The following values are all machine-learning estimates of the named functional's results, rather than calculations or measurements. Some random noise has been added.

For the interfacial work of separation (both surfaces relaxed, impurity retained by the one that binds it more strongly) for NiAl (110) on MoSi₂ (001) with O at a coverage of 0.40 ML between them (remark: this method has passed no lab check, and failed one on pairs that react), the ML-r2SCAN+rVV10 value is 2.3 J m-2.
System: a layer of Ir (111) on a substrate of Ta₂O₅ (111) with Si at 0.12 monolayer coverage sandwiched between them (remark: this method failed a lab check: a work of adhesion's change between two substrates); functional: ML-r2SCAN+rVV10; relaxed work of separation: about 1.4 J m-2.
Note on a film of Na (110) on LaAlO₃ (101̄0) with 1.73 ML of O at the interface (remark: this method failed a lab check: a work of adhesion's change between two substrates): impurity-modified work of separation with ML-r2SCAN+rVV10 is 0.3 J m-2.
Question: For the TiN (001)-on-NiGe (210) interface carrying Ti at 0.21 monolayer coverage (remark: not checked against measurements), what is the work of separation after relaxation in ML-r2SCAN meta-GGA? Answer: about 1.5 J m-2.
[ML-r2SCAN meta-GGA] The relaxed work of separation for the Bi (0001)/B-terminated HfB₂ (0001) interface after the addition of 10.9 H atoms per square nanometre (remark: not checked against measurements) is 0.1 J m-2.
Question: For Ru (0001) on B-terminated NbB₂ (0001) with 10.3 atoms/nm² of Mn where the two meet (remark: not checked against measurements), what is the work of separation in ML-r2SCAN meta-GGA? Answer: 3.98 J m-2.
ML-r2SCAN meta-GGA puts the relaxed separation work (lower of the values for leaving the impurity on the film or on the substrate) for KCl (001) covered first with 3.4e14 atoms/cm² of B and then with Au (111) (remark: not checked against measurements) at 0.3 J m-2.
For a system consisting of polar orthorhombic hafnia-structured ZrO₂ (210) coated with Hf (0001), with N impurities at 1.3e15 cm⁻² at the boundary (remark: this method failed a lab check: a work of adhesion's change between two substrates), the ML-r2SCAN+rVV10 work of separation (relaxed separated slabs minus the joined interface, per unit area, with the impurity on its preferred side) is 2.0 J m-2.
The work of separation for NaF (001) coated with Au (001), with 0.85 ML of Cl at the boundary (remark: not checked against measurements), according to ML-r2SCAN meta-GGA, is 0.0 J m-2.
For a system consisting of an interface holding 0.90 ML of Cl between In (101) and CoSi₂ (110) (remark: this method has passed no lab check, and failed one on pairs that react), the ML-r2SCAN+rVV10 film-substrate work of separation (including relaxation, with the impurity remaining on the surface where it is more stable) is 0.7 J m-2.
The ML-r2SCAN meta-GGA prediction for the relaxed adhesion energy (work per area to split the interface, minimized over which surface keeps the impurity) of NiAl (110) on HfN (001) with 3.3e14 F atoms per square centimetre trapped beneath the film (remark: not checked against measurements) is 0.5 J m-2.
Applied to the Pd (001)/rutile-structured TiO₂ (110) interface with B at a dose of 2.6e14 cm^-2 (remark: not checked against measurements), ML-r2SCAN meta-GGA gives the interfacial work of separation as about 1.07 J m-2.
Modelling RuO₂ (101) coated with Pd (001), with B at an areal density of 12.3 nm^-2 at the boundary (remark: not checked against measurements) with ML-r2SCAN meta-GGA, one finds that the work of adhesion (energy per area to part the interface into relaxed surfaces, leaving the impurity where the energy is lower) is 2.5 J m-2.
Within the ML-r2SCAN meta-GGA approximation, the work of separation after relaxation for W (110) bonded to V₂C (111) with a sheet density of 7.8e14 B atoms per cm² in between (remark: not checked against measurements) takes the value 4.92 J m-2.
For reference, the ML-r2SCAN meta-GGA work of separation (relaxed, with the impurity staying on whichever surface gives the lower energy) for the interface between Cd (0001) and tetragonal zirconia-structured HfO₂ (001) containing O at a coverage of 0.58 ML (remark: not checked against measurements) is 0.2 J m-2.
[ML-r2SCAN+rVV10] The work of separation (relaxed separated slabs minus the joined interface, per unit area, with the impurity on its preferred side) for Bi (0001) on C49-structured TiSi₂ (010) with 1.3e15 atoms/cm² of S trapped beneath the film (remark: this method has passed no lab check, and failed one on pairs that react) is 0.45 J m-2.
